Machine-learning estimates, not calculations

We ran estimated r2SCAN+rVV10 on Ti6Ge5(110) (Ibam) on top of LaPb3(100) (Pm-3m) and found that its work of separation per unit area is 1.82 J m⁻².
We ran estimated r2SCAN+rVV10 on TaB2(10-12) (P6/mmm) on top of KLaO2(0001) (R-3m) (remark: this method failed a lab check: work of separation) and found that its work of separation per unit area is 0.55 J m⁻².
When LiC(101) (Immm) on top of ZnGeN2(100) (Pna2_1) is calculated with estimated r2SCAN+rVV10, the work of separation per unit area is 1.06 J m⁻².
When CoSn2(101) (I4/mcm) on top of ScNiSb(110) (F-43m) is calculated with estimated r2SCAN+rVV10 (remark: this method failed a lab check: work of separation), the work of separation per unit area is 1.98 J m⁻².
We ran estimated r2SCAN+rVV10 on a Mo(110) coating on fluorite-structured BaF2(110) (remark: this method failed a lab check: a work of adhesion's change between two substrates) and found that its interface separation energy is 0.53 J m⁻².
When GeS(100) (Pnma) on top of Rb2P3(001) (Fmmm) is calculated with estimated r2SCAN+rVV10, the work of separation per unit area is 0.33 J m⁻².
When ZrC(100) (Fm-3m) on top of HfS3(001) (P2_1/m) is calculated with estimated r2SCAN+rVV10 (remark: this method failed a lab check: work of separation), the work of separation per unit area is 0.48 J m⁻².
We ran estimated r2SCAN+rVV10 on Co2MnGe(100) (Fm-3m) on top of La2O2S(01-11) (P-3m1) (remark: this method failed a lab check: work of separation) and found that its work of separation per unit area is 1.65 J m⁻².
When Cmcm Ca3VN3(010) on P-3m1 CaMg2Bi2(10-11) is calculated with estimated r2SCAN+rVV10, the work of separation per unit area is 0.92 J m⁻².
We ran estimated r2SCAN+rVV10 on Ag2F(01-11) (P-3m1) on top of CrB(010) (Cmcm) and found that its work of separation per unit area is 2.7 J m⁻².
We ran estimated r2SCAN+rVV10 on YMg(110) (Pm-3m) on top of V(110) (Im-3m) and found that its work of separation per unit area is 3.01 J m⁻².
When CaBr2(010) (Pnnm) on top of BaAgP(10-10) (P6_3/mmc) is calculated with estimated r2SCAN+rVV10, the work of separation per unit area is 0.42 J m⁻².